Surrogate-model predictions

Within ML-r2SCAN+rVV10, P63/mmc Re(10-10) on P63/mcm Zr5Al3C(10-11) is found to have a W$_{sep}$ of 4.57 J/m2.

a Sb(0001) coating on TiC(001) was studied in ML-r2SCAN+rVV10 (remark: this method has passed no lab check, and failed one on pairs that react), where its W$_{sep}$ equals 0.7 J/m2.

Within ML-r2SCAN+rVV10, P63/mmc Tl(0001) on Pnnm RuP2(010) (remark: this method failed a lab check: work of separation) is found to have a W$_{sep}$ of 1.21 J/m2.

a TiTe$_2$(0001) [P-3m1]/CrBr$_3$(0001) [R-3] stack was studied in ML-r2SCAN+rVV10 (remark: this method failed a lab check: work of separation), where its W$_{sep}$ equals 0.28 J/m2.